According to ML-r2SCAN, against HSE06's band edges, a H interstitial defect in triclinic ordered Hf0.5Zr0.5O2 in P-1, no. 2 has a defect's deepest level, from the nearer band edge of 1.2 eV. According to ML-r2SCAN, monoclinic Ba3CdTa2O9 in C2, no. 5 has a distance to the next conduction band of 0.1 eV. According to ML-r2SCAN, monoclinic CsUO3Br in P21/m, no. 11 has a total infrared intensity of 3501 km/mol. At the ML-r2SCAN level, Cu2In2Te3S in C2 (at 300 K) shows a frequency below which heat is carried (50%) of 30 cm-1. At the ML-r2SCAN+rVV10 level, orthorhombic Mg2InAsP2O8 in Cmcm, no. 63 shows a Young's modulus of 121 GPa. At the ML-r2SCAN+U and HSE06 level, rhombohedral Sr6Tl3B16I3O20 in R3, no. 146 shows a reflectance below the gap of 0.08. At the ML-r2SCAN level, Cr3Ir7 in Amm2 shows an interband ε2 (1.25 eV) of 45. At the ML-r2SCAN shifted to the HSE06 gap level, monoclinic K2RaP2O6 in C2/m, no. 12 shows a birefringence at 589 nm of 0.015. According to ML-r2SCAN, tetragonal Ba2MgMn3In4 in P-4m2, no. 115 has an interband ε2 (2 eV) of 15. According to ML-r2SCAN + spin-orbit coupling, rhombohedral Pb16H13NO5 in R3, no. 146 has a conduction spin splitting coefficient α of 0.458 eV Å. According to ML-r2SCAN, rhombohedral LaCr2Ga10Ni7 in R32, no. 155 has a density of 7.8 g/cm³. At the ML-r2SCAN level, monoclinic TlRhF4 in C2/c, no. 15 shows a mean sound speed of 1.8 km/s.